Estimates for ideal, clean interfaces

crystal & method & remark & work of separation (WoS) [J/m²] \\
\hline
film of Zr$_5$Te$_6$(10$\bar{1}$0) on β-W(111) & surrogate r2SCAN+rVV10 & - & 3.41 \\
film of Mo$_2$GaC(0001) on VH$_2$(111) & surrogate r2SCAN+rVV10 & - & 4.95 \\
film of NiAl(110) on BaNb$_4$O$_6$(001) & surrogate r2SCAN+rVV10 & - & 1.56 \\
Pm-3n Nb3Sn(100) on Fd-3m Si(110) & surrogate r2SCAN+rVV10 & this method failed a lab check: work of separation & 3.26 \\